Estimates for ideal, clean interfaces

Formula & Theory & Remark & Work of separation [J/m²] \\
\hline
hexagonal Ta4AlC3(0001)/tetragonal CaMoO4(001) stack & ML-r²SCAN+rVV10 & this method failed a lab check: work of separation & 1.81 \\
F-43m GaAs(100) on P4/nmm BiOI(001) & ML-r²SCAN+rVV10 & - & 0.34 \\
P-62m CaAgAs(0001) on P-3m1 SrMg2N2(0001) & ML-r²SCAN+rVV10 & - & 0.78 \\
P-43n Ag3PO4(100) on F-43m InP(100) & ML-r²SCAN+rVV10 & - & 1.44 \\
spinel MgIn2S4(100)/orthorhombic CoAsS(010) stack & ML-r²SCAN+rVV10 & - & 0.67 \\
α-MoGe2(001)/monoclinic HfO2(11-1) stack & ML-r²SCAN+rVV10 & this method failed a lab check: work of separation & 1.58 \\
hexagonal Ti2GaC(0001)/hexagonal Hf5Si3(10-10) stack & ML-r²SCAN+rVV10 & - & 4.27 \\
cubic SrHg(100)/hexagonal Hf5Si3(10-10) stack & ML-r²SCAN+rVV10 & - & 2.29 \\
wurtzite CuI(10-10)/rhombohedral Bi2Se3(0001) stack & ML-r²SCAN+rVV10 & - & 0.33 \\
orthorhombic RuSb2(010)/cubic GeTe(110) stack & ML-r²SCAN+rVV10 & - & 0.89 \\
Im-3m Mo(110) on I4/mmm NbGa3(001) & ML-r²SCAN+rVV10 & - & 4.75 \\
rhombohedral CdCN2(01-12)/tetragonal SrWO4(001) stack & ML-r²SCAN+rVV10 & - & 0.61 \\
hexagonal Co(0001)/hexagonal LaCu2(10-11) stack & ML-r²SCAN+rVV10 & - & 3.09 \\
P-62m TaN(10-11) on Pnma PtGe(011) & ML-r²SCAN+rVV10 & - & 2.24 \\
hexagonal FeSn(0001)/monoclinic ZnSiO3(100) stack & ML-r²SCAN+rVV10 & this method failed a lab check: work of separation & 1.47 \\
rhombohedral RbTbSe2(11-20)/cubic CaS(100) stack & ML-r²SCAN+rVV10 & - & 0.55 \\
Na(110) on Mo-ended SrMoO3(001) & ML-r²SCAN+rVV10 & this method has passed no lab check, and failed one on pairs that react & 0.91 \\
Pm-3m ScPd3(111) on Im-3m Ta(111) & ML-r²SCAN+rVV10 & - & 4.05 \\
CsCl-type NdHg(110)/hexagonal Mg(10-10) stack & ML-r²SCAN+rVV10 & - & 1.56 \\
P213 PdGa(111) on R-3m SrNiF6(11-20) & ML-r²SCAN+rVV10 & this method failed a lab check: work of separation & 2.22 \\
cubic TiIr3(110)/hexagonal Hf5Si3(10-10) stack & ML-r²SCAN+rVV10 & - & 6.08 \\
orthorhombic PtGe2(010)/tetragonal Cu2CdGeSe4(001) stack & ML-r²SCAN+rVV10 & this method failed a lab check: work of separation & 0.86 \\
Ba(110) on GeO2(101) (rutile structure) & ML-r²SCAN+rVV10 & this method failed a lab check: a work of adhesion's change between two substrates & 2.73 \\
hexagonal FeSn(10-10)/tetragonal VNi3(001) stack & ML-r²SCAN+rVV10 & - & 3.4 \\